# Approximate values from a learned model for known or invented materials

We ran ML-r²SCAN+U on a (01-13) slab of trigonal W2NaRb3O8 (P-3m1) (from the bulk band edges) and found that its ionization potential is 6.48 eV.
When the (001) surface of NbO(NO4) (P4/n) (from the bulk band edges) is calculated with ML-HSE, the ionization potential is 9.76 eV.
When a (101) slab of tetragonal MnPr2SrS5 (I4/mcm) (from the bulk band edges) is calculated with ML-HSE (remark: 4f levels left out), the ionization potential is 5.57 eV.
When the (101) surface of Ti3Fe3AlSb3 (Imm2) (from the bulk band edges) is calculated with ML-r²SCAN, the ionization potential is 4.33 eV.
When a (100) slab of monoclinic Al3CdSb5 (P21) (from the bulk band edges) is calculated with ML-HSE, the ionization potential is 5.01 eV.
We ran ML-HSE on a (001) slab of monoclinic AlK3As2 (P21/c) (from the bulk band edges) and found that its ionization potential is 2.61 eV.
When a (210) slab of tetragonal zinc silicon diphosphide (ZnSiP2) (P-4m2) (from the bulk band edges) is calculated with ML-r²SCAN, the ionization potential is 5.40 eV.
When a (112) slab of tetragonal ZrCa3S5 (I4/mcm) (from the bulk band edges) is calculated with ML-r²SCAN+rVV10, the ionization potential is 4.19 eV.